compound, symmetry, system, method, remark, result
intermetallic In₄GaBi₃, C2/m, -, ML-r2SCAN+rVV10, -, G 9 GPa
intermetallic Eu₃Hf₆Al₁₃Zn₆, P6₃/mmc, -, ML-PBEsol, -, room-temperature resistivity 66 μΩ·cm
potassium uranium oxide K₂UO₄, I4/mmm, (001)-oriented surface, ML-r2SCAN+rVV10, -, ionization potential 4.1 eV
Ba2GaAl, Cmcm, (150) surface, ML-RPBE, -, RPBE ΔE_ads(*H) -0.4 eV
a-GeSb₉, -, -, ML-r2SCAN with HSE06's shift, a learned potential made the glass; this method failed a lab check, estimated Tauc optical gap 0.4 eV
crystalline ScPbN2 on amorphous ZrO2 with 2 O/nm² between them, -, -, ML-r2SCAN, a learned potential made the glass, W_sep (unrelaxed) 3.2 J/m2
Fe₈BeBAs₄(211), I422, -, an ML model of the study of adsorption in HSE06+D4 (starting from r2SCAN+rVV10's structures), -, ΔE_H* (HSE06+D4) -0.7 eV
"a-W–Zr–Bi–O (19.6 at.% W, 4.9 at.% Zr, 2.7 at.% Bi and 72.8 at.% O)", -, -, ML-r2SCAN with HSE06's shift, a learned potential made the glass; this method failed a lab check, estimated Tauc optical gap 4.1 eV
intermetallic Au₄HfPd₅, Cmmm, -, ML-r2SCAN, -, enthalpy of formation -0.4 eV atom⁻¹
SrLaSe₂F, P4/nmm, -, ML-r2SCAN+rVV10, -, estimated energy band gap 0.6 eV
PdTeS, P2₁/m, -, ML-r2SCAN, -, Drude plasma energy ħΩ_p 3.9 eV
barium strontium ruthenium oxide Ba₈Sr₂₃RuO₃₂, Pmmm, -, ML-r2SCAN, -, B_0 89 GPa
intermetallic Cr₂Fe₃(131), Cmcm, -, ML-r2SCAN, -, adsorption energy E_ads of H at the r2SCAN level -0.9 eV
"junction between lanthanum scandate and CaHf₀.₂₅Sn₀.₇₅O₃, strained to YGa₀.₂₅Lu₀.₇₅O₃ (001)", -, -, an ML model of a dielectric-dependent hybrid with spin–orbit coupling, this method failed a lab check, conduction-band offset (CaHf₀.₂₅Sn₀.₇₅O₃ minus LaScO₃) -1.4 eV
La3Sn7 on 3C-SiC(110), -, -, ML-r2SCAN, -, interfacial energy γ 2.0 J/m2
HfTi₂Nb₆CrSi₂(42-1), Cm, -, ML-r2SCAN, -, specific surface energy 2.2 J/m2
intermetallic Pd₂Zn₃Cu, P-3m1, -, ML-r2SCAN, -, B_0 149 GPa
Sr2Ni4RhGe3, P-4m2, -, ML-r2SCAN, -, Drude plasma energy ħΩ_p 3.8 eV
potassium niobium oxide K₃Nb₅O₁₄, P31m, -, ML-r2SCAN, -, r2SCAN electronic dielectric constant 4.7
intermetallic TmSnZn₂, I4/mmm, -, ML-r2SCAN, -, B_0 76 GPa
amorphous SiO2/HfO2 with an oxide layer of 75% Rb and 25% Ce, -, -, ML-r2SCAN, a learned potential made the glass; this method failed a lab check; the HfO2 is largely crystalline, change in threshold voltage -1.56 V
BaF2, Pnma, S on F's site, ML-DD-RSH-CAM, further charges may be stable, transition level ε(−/0) measured from the VBM 6.4 eV
Cu2ZnSiSe2S2, C2, "Al on Si's site, in the growth that favours it most", ML-r2SCAN with HSE06 band edges, further charges may be stable, formation energy ΔE_f with the Fermi level at the center of the bandgap 0.1 eV
cesium potassium cadmium fluoride CsK₂Cd₂F₇, I4/mmm, -, ML-r2SCAN, -, effective mass (holes) 1.8 m₀